Surrogate-model predictions

Crystal & Functional & Remark & Work of separation [J/m²] \\
\hline
hexagonal Lu(10-10)/hexagonal MgTe(10-10) & surrogate r2SCAN+rVV10 & this method failed a lab check: work of separation & 1.33 \\
P-6m2 WC(10-10) on Fm-3m Co2MnSi(110) & surrogate r2SCAN+rVV10 & - & 4.35 \\
trigonal Ta2C(01-11)/cubic Rh2P(110) & surrogate r2SCAN+rVV10 & - & 3.86 \\
rhombohedral LiPb(01-12)/cubic Bi12SiO20(110) & surrogate r2SCAN+rVV10 & this method failed a lab check: work of separation & 1.01 \\
cubic Nb3Te(100)/orthorhombic LaAsTe(001) & surrogate r2SCAN+rVV10 & this method failed a lab check: work of separation & 1.82 \\
interface between Os(0001) and TaN-terminated Ta2N(10−11) & surrogate r2SCAN+rVV10 & this method has passed no lab check, and failed one on pairs that react & 3.81 \\
Pm-3m TmIn3(100) on P-4m2 HgCdTe2(100) [zincblende (110)] & surrogate r2SCAN+rVV10 & this method failed a lab check: work of separation & 1.13 \\
Fm-3m NdSe(100) on Pnma PdGe(011) & surrogate r2SCAN+rVV10 & - & 1.61 \\
cubic HfMo2(110)/hexagonal CdS(11-20) & surrogate r2SCAN+rVV10 & this method failed a lab check: work of separation & 2.44 \\
Sc(0001) on BaF2(111) (fluorite structure) & surrogate r2SCAN+rVV10 & this method failed a lab check: a work of adhesion's change between two substrates & 0.93 \\
tetragonal Co2B(101)/cubic AlAs(111)B & surrogate r2SCAN+rVV10 & this method failed a lab check: work of separation & 2.43 \\
cubic MnS(100)/tetragonal SnO2(100) & surrogate r2SCAN+rVV10 & - & 0.7 \\
Pm-3m TmAu(111) on Pm-3m SrHg(111) & surrogate r2SCAN+rVV10 & - & 1.82 \\
cubic YZn(111)/cubic TiPtSn(100) & surrogate r2SCAN+rVV10 & this method failed a lab check: work of separation & 2.58 \\
tetragonal Hf3Ge(100)/cubic Nb3Te(110) & surrogate r2SCAN+rVV10 & - & 4.3 \\
Pbcn Mo2C(010) on P63/mmc Nb4AlC3(0001) & surrogate r2SCAN+rVV10 & - & 4.82 \\
cubic ZrMo2(110)/tetragonal MoSi2(101) & surrogate r2SCAN+rVV10 & - & 4.53 \\
cubic TiRu(110)/hexagonal NiSb(10-10) & surrogate r2SCAN+rVV10 & - & 2.56 \\
tetragonal Zr3Te(110)/orthorhombic PdGe(111) & surrogate r2SCAN+rVV10 & - & 4.03 \\
interface between Rh(111) and ZnO(11−20) & surrogate r2SCAN+rVV10 & this method failed a lab check: a work of adhesion's change between two substrates & 1.69 \\
tetragonal K2PtCl4(111)/trigonal Pr2O2S(01-11) & surrogate r2SCAN+rVV10 & - & 0.67 \\
rhombohedral Bi(01-12)/cubic Li3Sb(100) & surrogate r2SCAN+rVV10 & this method failed a lab check: work of separation & 0.77 \\
hexagonal AlN(11-20)/cubic Sr3BiN(100) & surrogate r2SCAN+rVV10 & - & 1.48 \\
orthorhombic MoGe2(101)/cubic Nb3Au(100) & surrogate r2SCAN+rVV10 & - & 3.89 \\